Sr5P4 (Cmce, No. 64) | ML-r2SCAN+rVV10 | transverse sound speed 2.73 km/s
NbAg4La (Cmmm, No. 65) | ML-DFT-r2SCAN | mean interband ε2 from 800 to 2500 nm 35.1
ZnKGeP2 (P6_3/m, No. 176) | ML-r2SCAN with spin–orbit coupling | conduction spin splitting 0.0 meV
Ti3FeNaO8 (I4/m, No. 87) | ML-DFT-HSE06 | largest atomic moment 4.0 μB
Ru4Mg2BaO11 (C2/c, No. 15) | ML-r2SCAN+U | Young's modulus 190 GPa
V2CoNi2O8 (Cmce, No. 64) | ML-r2SCAN+U | density 4.74 g/cm³
Na6In2Si3Ni3N10 (Pna21), at 300 K | ML-DFT-r2SCAN | frequency below which heat is carried (90%) 205 cm-1
La2CoS4 (C2/m, No. 12) | ML-r2SCAN+rVV10 | vibrational free energy (600 K) -152 meV/atom
Y4Ra3O9 (R32, No. 155) | ML-DFT-r2SCAN | largest shear thickness coupling k2 0.0 %
AlB2P3 (Imm2, No. 44), interstitial phosphorus, in the growth environment that most promotes this defect | ML-r2SCAN with HSE06 band edges (remark: further charges may be stable) | formation energy with Fermi level at valence band top (charge +2) 3.89 eV
KMgCu3P12 (Cmm2) | ML-r2SCAN with spin–orbit coupling | valence spin splitting 0.12 meV
HgCaNa3K3F12 (P2_1/c, No. 14) | ML-r2SCAN shifted to the HSE06 gap | predicted onset above band gap 0.046 eV
In2Sr (P6_3/mmc, No. 194) | ML-DFT-r2SCAN | reflectance (450 nm) 62.3 %
RbMo2(P2O7)2 (P1) | ML-r2SCAN+U | lead of parallel spins over the best other order -2 meV per magnetic atom
CdIrTh2 (Cmcm, No. 63) | ML-DFT-r2SCAN | reflectance (633 nm) 59.9 %
PtY2ZnO6 (P2_1/c, No. 14) | ML-r2SCAN shifted to the HSE06 gap | birefringence at long wavelengths 0.051